Q: What does ML-DFT-r2SCAN give for ordered HfBeIn1.5Ga0.5N4 (space group P-1)?
A: The static relative permittivity is 16.0.